Learned estimates of DFT results for known or invented materials (not simulated directly):

When Y2SbSe (R-3m) is calculated with ML-r2SCAN, the bare plasma frequency ω_pl is 4.37 eV.
We ran ML-RPBE on a (301) slab of Ni5Pt4 (I4/mmm, No. 139) and found that its RPBE E_ad(CO) is -1.47 eV.
We ran ML-r2SCAN on Mg2Si5O12 (C222) and found that its α_V/3 at 300 K is 2.1 ppm/K.
When CaCoGeO5 (C2/c) is calculated with ML-PBE0, the predicted bandgap energy is 2.84 eV.
When Nb5O9 (P-1, No. 2) is calculated with ML-r2SCAN, quasi-harmonic to first order, the α_V/3 at 300 K (r2SCAN) is 4.1 ppm/K.
We ran ML-r2SCAN+rVV10 on C8H9N3O2S2 (P-1, No. 2) and found that its average electron effective mass is 5.3 m₀.
When a (100) slab of Ti6Si7O26 (P21, No. 4) is calculated with ML-r2SCAN, the IP is 8.14 eV.
When Bi on As's site in CaBeSn2As4 (I-4) is calculated with an ML model of the study of a defect (r2SCAN+rVV10, against HSE06's band edges) (remark: further charges may be stable), the defect formation energy for a midgap Fermi level, minimized over the allowed atomic chemical potentials is 0.77 eV.
We ran ML-r2SCAN on Ca2PdO4 (Cmmm, No. 65) and found that its isotopically pure average lattice thermal conductivity at 300 K (r2SCAN, BTE) is 23.4 W/(m K).
When the a-Sr0.9Zr0.1O1.1/InGaAs2 interface is calculated with ML-r2SCAN with hybrid band edges (remark: a learned potential made the glass; this method failed a lab check), the CBO (barrier for electrons) is 2.03 eV.
We ran ML-HSE06 on BaMnScF7 (C2/c, No. 15) and found that its ε_∞ is 2.35.
We ran ML-HSE06 + spin-orbit coupling on the Mg0.0625Zn0.9375O–Al0.3125Ga0.6875N heterointerface on a (10−10) ZnO substrate (remark: this method failed a lab check) and found that its band offset VBM(Mg0.0625Zn0.9375O) − VBM(Al0.3125Ga0.6875N) is 0.13 eV.
When a (112) slab of RbHoCdTe3 (Cmcm, No. 63) is calculated with ML-r2SCAN+rVV10, the γ_surf is 0.42 J/m^2.
When a (130) slab of V6Cr5Si (Immm, No. 71) is calculated with ML-RPBE, the E_ad of O using RPBE is -2.37 eV.
We ran ML-r2SCAN on a learned potential's paths on iron hopping between interstitial positions in NaFeN (P63mc, No. 186) (ion charge: 2, path: the easiest) and found that its E_mig is 0.74 eV.
When a (110) slab of Ge2BP (I-42d, No. 122) is calculated with ML-r2SCAN, the γ_surf is 1.40 J/m^2.
When a v_Zn center in ZnInAsSe (Pca21, No. 29) is calculated with ML-HSE06 (remark: further charges may be stable), the (0/−) acceptor level above the valence band is 0.34 eV.
When Ba3In2Br8 (C2/m, No. 12) (at T = 300 K) is calculated with ML-r2SCAN+rVV10, the κ_L (isotopically pure) is 0.41 W/(m K).
When a Te_i center in ordered Mg0.25Zn0.75Te (P-43m, No. 215) (at the chemical potential limit most favorable to the defect) is calculated with ML-r2SCAN+rVV10 with HSE06 band edges (remark: further charges may be stable), the defect formation energy at mid-gap is 2.22 eV.
When the InAs0.9375P0.0625–In0.25Al0.6875Ga0.0625P0.3125Sb0.6875 heterointerface on a (001) InP substrate is calculated with ML-HSE06 + spin-orbit coupling (remark: this method failed a lab check), the band offset CBM(In0.25Al0.6875Ga0.0625P0.3125Sb0.6875) − CBM(InAs0.9375P0.0625) is 1.05 eV.
When Ca2Sc12Al10Ge6Rh7 (P4/mmm, No. 123) is calculated with ML-r2SCAN, the shear modulus μ is 62 GPa.
We ran ML-HSE06 + spin-orbit coupling on the In0.625Al0.375As–In0.25Al0.75As0.625Sb0.375 heterointerface on a (110) InAs0.5P0.5 substrate (remark: this method failed a lab check) and found that its band offset VBM(In0.625Al0.375As) − VBM(In0.25Al0.75As0.625Sb0.375) is -0.21 eV.
When the dilute limit of Ir doping in Al (P6/mmm, No. 191) is calculated with ML-r2SCAN, the solution energy E_sol (elemental solute reference) is -2.24 eV.
We ran ML-r2SCAN+rVV10 with HSE06 band edges on 1L-SnO on a CuZn(110) electrode (remark: this method failed a lab check) and found that its φ_Bn is 1.44 eV.